ML estimates (not simulated directly)

Hf3CaAs4 in P3m1 / ML-r²SCAN / bulk modulus: 98 GPa